Estimated by a model fitted to DFT

Crystal, Method, Remark, Work of separation [J/m^2]
NaCl-type TbN(100) with a cubic K₂SnCl₆(100) overlayer, estimated r2SCAN+rVV10, -, 0.65
tetragonal CdZnTe₂(100) [zincblende (110)] with a cubic TiC(100) overlayer, estimated r2SCAN+rVV10, this method failed a lab check: work of separation, 0.59
cubic ZnS(110) with a body-centered cubic V(100) overlayer, estimated r2SCAN+rVV10, this method failed a lab check: work of separation, 2.38
tetragonal BaMoO₄(112) with an α-Al(111) overlayer, estimated r2SCAN+rVV10, this method failed a lab check: work of separation, 0.65
orthorhombic Cr₃C₂(001) with a tetragonal MoB(001) overlayer, estimated r2SCAN+rVV10, -, 5.08
orthorhombic Cu₂GeTe₃(101) with a hexagonal Sr(101̄0) overlayer, estimated r2SCAN+rVV10, -, 1.53
rhombohedral RbYS₂(112̄0) with a hexagonal NiAs(101̄1) overlayer, estimated r2SCAN+rVV10, this method failed a lab check: work of separation, 1.07
hexagonal ScB₂(101̄1) with a tetragonal Ti₅Te₄(110) overlayer, estimated r2SCAN+rVV10, -, 1.33
monoclinic TaSb₂(001) with a hexagonal Re(0001) overlayer, estimated r2SCAN+rVV10, -, 3.79
tetragonal Y₂Ge₂O₇(001) with a B2 TbZn(100) overlayer, estimated r2SCAN+rVV10, this method failed a lab check: work of separation, 2.18
I4/mmm In(001) on Pnnm CaBr2(110), estimated r2SCAN+rVV10, this method failed a lab check: work of separation, 0.24
tetragonal Th₂N₂Te(101) with an A15 W(110) overlayer, estimated r2SCAN+rVV10, this method failed a lab check: work of separation, 2.65
TiSi₂(021) (Cmcm) with a hexagonal MoC(101̄0) overlayer, estimated r2SCAN+rVV10, -, 3.35
cubic antiperovskite Na₃OCl(100) with a B2 NdCd(100) overlayer, estimated r2SCAN+rVV10, this method failed a lab check: work of separation, 1.8
Cmcm YSi(010) on R3c Ag3AsSe3(11-20), estimated r2SCAN+rVV10, this method failed a lab check: work of separation, 1.88
hexagonal ZrB₂(101̄1) with a cubic LuMg(110) overlayer, estimated r2SCAN+rVV10, -, 3.08
Li(110) on Al-terminated AlB₂(0001) (aluminium diboride type), estimated r2SCAN+rVV10, "this method has passed no lab check, and failed one on pairs that react", 1.55
tetragonal Zr₂Si(211) with an α-Ta(110) overlayer, estimated r2SCAN+rVV10, -, 4.34
monoclinic BiSe₂(100) with a cubic BaSnO₃(110) overlayer, estimated r2SCAN+rVV10, -, 1.4
Pnna GeAsSe(001) on I-42m NiSi3P4(100), estimated r2SCAN+rVV10, -, 0.24
cubic GaN(100) with a trigonal CaI₂(0001) overlayer, estimated r2SCAN+rVV10, -, 0.24
tetragonal CsAuCl₃(112) with an orthorhombic YAlO₃(100) overlayer, estimated r2SCAN+rVV10, -, 0.62
Pa-3 SrN2O6(110) on P-43m Cu3TaSe4(110), estimated r2SCAN+rVV10, -, 0.56
Fm-3m Co2FeSi(111) on Fm-3m Rb2PtCl6(110), estimated r2SCAN+rVV10, this method failed a lab check: work of separation, 1.08